Surrogate-model predictions for known or invented materials:

At the ML-r2SCAN+rVV10 level, glassy Al₂₁.₅Si₇.₃Ta₅.₄La₄.₂O₅₁.₈N₉.₉ (remark: a learned potential made the glass) shows a ρ of 4.5 g/cm3.

At the ML-r2SCAN+rVV10 level, glassy germanium-selenium-sulfur (25 at.% Ge, 30 at.% Se and 45 at.% S) (remark: a learned potential made the glass) shows a ρ of 3.2 g/cm3.

At the ML-r2SCAN meta-GGA level, melt-quenched amorphous platinum-zirconium-boron (60 at.% Pt, 19 at.% Zr and 21 at.% B) (remark: a learned potential made the glass) shows a ρ of 13.6 g/cm3.

According to ML-r2SCAN+rVV10, glassy Sc₁₉Hf₁₇.₅O₆₃.₅ (remark: a learned potential made the glass) has a ρ of 6.8 g/cm3.

According to ML-r2SCAN+rVV10, glassy Zn₂₀.₄Hf₁₃.₁W₅O₆₁.₅ (remark: a learned potential made the glass) has a ρ of 7.3 g/cm3.

According to ML-r2SCAN+rVV10, glassy In₁₃.₇Zn₁₁.₇Zr₁₀.₁Ga₄.₈O₅₉.₇ (remark: a learned potential made the glass) has a ρ of 6.0 g/cm3.

At the ML-r2SCAN+rVV10 level, glassy Al₃₃.₆K₁₀.₆O₅₅.₈ (remark: a learned potential made the glass) shows a ρ of 2.7 g/cm3.

At the ML-r2SCAN+rVV10 level, glassy Zn₃₃.₂Si₉Al₂.₇O₅₅.₂ (remark: a learned potential made the glass) shows a ρ of 4.6 g/cm3.

According to ML-r2SCAN+rVV10, amorphous W48Al29Y23 oxide (remark: a learned potential made the glass) has a ρ of 5.3 g/cm3.

According to ML-r2SCAN+rVV10, glassy gallium-germanium-tellurium (8 at.% Ga, 32 at.% Ge and 60 at.% Te) (remark: a learned potential made the glass) has a ρ of 5.4 g/cm3.

At the ML-r2SCAN+rVV10 level, glassy germanium-arsenic-sulfur (14 at.% Ge, 20 at.% As and 66 at.% S) (remark: a learned potential made the glass) shows a ρ of 2.8 g/cm3.

At the ML-r2SCAN+rVV10 level, glassy Lu₄₅.₅O₂₇.₃N₂₇.₃ (remark: a learned potential made the glass) shows a ρ of 9.7 g/cm3.